Task: estimate the ML-DFT (r2SCAN) result for a crystalline Ni3Ta/amorphous SiO2 gate stack (remark: a learned potential made the glass; this method failed a lab check).
Answer: effective work function 4.30 eV

Q: What does ML-DFT (r2SCAN) give for a crystalline Ta3MoC4/amorphous HfO2 gate stack (remark: a learned potential made the glass; this method failed a lab check)?
A: The effective work function is 4.05 eV.

Q: What does ML-DFT (r2SCAN) give for a CdRh/amorphous ZrO2 gate stack (remark: a learned potential made the glass; this method failed a lab check)?
A: The effective work function is 4.04 eV.

Q: What does ML-DFT (r2SCAN) give for a crystalline Mo3PtN4/amorphous HfO2 gate stack, with 2 O/nm² at the interface (remark: a learned potential made the glass; this method failed a lab check)?
A: The effective work function is 4.65 eV.

Task: estimate the ML-DFT (r2SCAN) result for a Sb3Rh/amorphous SiO2 gate stack (remark: a learned potential made the glass; this method failed a lab check).
Answer: effective work function 4.48 eV

Task: estimate the ML-DFT (r2SCAN) result for a crystalline V3Rh/amorphous HfO2 gate stack, with 7 O/nm² at the interface (remark: a learned potential made the glass; this method failed a lab check).
Answer: effective work function 4.23 eV

Q: What does ML-DFT (r2SCAN) give for a MnMo/amorphous ZrO2 gate stack (remark: a learned potential made the glass; this method failed a lab check)?
A: The effective work function is 4.08 eV.

Q: What does ML-DFT (r2SCAN) give for a SnTi/amorphous Al2O3 gate stack, with 2 O/nm² at the interface (remark: a learned potential made the glass; this method failed a lab check)?
A: The effective work function is 4.10 eV.

Task: estimate the ML-DFT (r2SCAN) result for a PtTi/amorphous HfO2 gate stack (remark: a learned potential made the glass; this method failed a lab check).
Answer: effective work function 3.77 eV

Task: estimate the ML-DFT (r2SCAN) result for VBi on amorphous HfO2 (remark: a learned potential made the glass; this method failed a lab check).
Answer: effective work function 4.19 eV

Task: estimate the ML-DFT (r2SCAN) result for Tl3Ir on amorphous Al2O3 (remark: a learned potential made the glass; this method failed a lab check).
Answer: effective work function 3.78 eV

Task: estimate the ML-DFT (r2SCAN) result for a crystalline Al3Sc/amorphous ZrO2 gate stack (remark: a learned potential made the glass; this method failed a lab check).
Answer: effective work function 3.65 eV